Calculated results with some random noise added

Q: What does approximate HSE06 give for C on Ga's site next to Sc on Ga's site in alpha-GaN?
A: The binding energy in the neutral charge state is 0.44 eV.

Task: estimate the approximate HSE06 result for a nearest-neighbor pair of Y in place of one Hf atom and substitutional C on the O sublattice in monoclinic HfO2.
Answer: thermodynamic charge transition level (0/-2) from the valence band 3.09 eV

Q: What does approximate HSE06 give for the V_Al defect with one H atom in an interstitial position as its nearest neighbour in alpha-Al2O3 in R-3c (remark: the host may rearrange around v_Al–H_i(-4); v_Al–H_i(-4) may not be converged; v_Al can rearrange into a lower defect)?
A: The energy lowering upon pairing, v_Al(-3) + H_i(-1) → v_Al–H_i(-4) is -0.46 eV.